# Learned estimates of DFT results for real and hypothetical materials (not simulated directly)

| compound | symmetry | system | theory | remark | result |
|---|---|---|---|---|---|
| Pt3Au gate electrode on a-HfSiO4 | - | - | ML-r2SCAN | a learned potential made the glass; this method failed a lab check | gate electrode EWF 5.40 eV |
| tetragonal Hf2Zn8Cu5Sn3 | I-4m2 | - | ML-r2SCAN | - | predicted bandgap 0.00 eV |
| NaCaLa2GaTiO8 | P-421m | (100) surface | ML-r2SCAN | - | IP 5.62 eV |
| orthorhombic Ca2Cu3O5 | Cmmm | Ca vacancy hopping, ion charge: 2, path: the easiest | ML-HSE06 on a learned potential's paths | - | migration energy ΔE_m 1.85 eV |
| two-layer MgSb2O3Cl2 slab | - | - | ML-r2SCAN+rVV10 | this method failed a lab check | energy per unit area required to separate the layers 0.326 J/m² |
| NiPd6Sb | Fm-3m | (111) surface | ML-r2SCAN | - | E_surf 1.31 J/m² |
| monoclinic CsHgGaSe3 | C2/c | (100) facet | ML-r2SCAN | - | IP 4.62 eV |
| Cu2CdGeSe2S2 | Fmm2 | Gd on Cd's site | ML-r2SCAN with HSE06 band edges | further charges may be stable; 4f levels left out | ε(+/0) − E_v 1.23 eV |
| Hf3GeO8 | I-42m | - | ML-r2SCAN | - | ε_∞ 4.52 |
| rhombohedral Sc3B4Se | R-3m | - | ML-r2SCAN | - | predicted bandgap 0.00 eV |
| C8H6BrF6N4P | Fdd2 | - | ML-HSE06 | - | predicted bandgap 4.39 eV |
| TlS4H4F | Pbca | - | ML-r2SCAN | - | predicted bandgap 2.60 eV |